Estimated by a model fitted to DFT

The cadmium-nickel pair (Cd_Hf–Ni_i) in monoclinic HfO2 was studied in ML-predicted HSE (remark: shallow levels aren't counted), where its transition level ε(-/2-) measured from the VBM equals 3.82 eV.

Within ML-predicted HSE, the copper-niobium pair (Cu_Ga–Nb_Ga) in α-GaN (remark: shallow levels aren't counted) is found to have a transition level ε(0/-) measured from the VBM of 2.96 eV.

Within surrogate HSE, the hafnium-nickel pair (Hf_Ga–Ni_i) in β-Ga2O3 [C2/m] (remark: shallow levels aren't counted) is found to have a transition level ε(2+/+) measured from the VBM of 2.78 eV.

Within ML-HSE, the gallium-vacancy pair (Ga_Zr–V_Zr) in m-ZrO2 (remark: shallow levels aren't counted) is found to have a transition level ε(3-/5-) measured from the VBM of 2.34 eV.

The vacancy-copper pair (V_Si–Cu_i) in α-quartz SiO2 was studied in ML-estimated HSE (remark: shallow levels aren't counted), where its transition level ε(0/-) measured from the VBM equals 3.44 eV.